Ti2Ta4Sn in P-1, #2; ML-DFT (r2SCAN); atomisation energy per atom including spin-orbit effects: 6.15 eV atom⁻¹